Predictions of a model fitted to DFT for known or invented materials.

ML-r2SCAN+U predicts that MoAlTiO6 (P42nm) has a vibrational free energy (600 K) of -11 meV/atom.
ML-r2SCAN+U predicts that MnNi2P3O10 (P21/m) has a vibrational free energy (600 K) of -2 meV/atom.